Estimates, from a fitted model

Columns: ML-estimated linear thermal expansion coefficient [10⁻⁶ K⁻¹]; ML-estimated melting temperature [K]
Mg0.95Co0.05GeO3, 8, 1800
Au0.8Rh0.2, 13, 1300
La0.03Bi0.97SeI, 22, 850
Bi(AsF6)F2, 21, 510
Ge0.82Mg0.18, 13, 720
Ag2PbO3, 9, 1000
Al3Ga2Sb2P3, 4.7, 1400
Fe1.98Cr0.02N0.658C0.262, 18, 1300
Pt0.95Ir0.05, 9, 1900
hexagonal Ta2NC (space group P6_3/mmc), 7.1, 3200
Ge2Ir3, 9, 1600
K(NiTe)2, 28, 1100
B2I (space group P6/mmm), 15, 1300
Gd2Pd2O7, 7.6, 1900
Mn2Ga2O5, 8, 1800
YbHO2, 10, 1700
AlCo2N, 11, 1700
Hf2GeSe, 9, 2100
Ti0.86Nb0.14, 9, 1700
NbCu3, 12, 1400
Co0.51Be0.49O, 10, 2000
Ga2Ge4Li2O15Y2, 7.4, 1600
Cu0.45Co0.55Fe2O4, 10, 1600
Li2Ca2TeO6, 16, 1700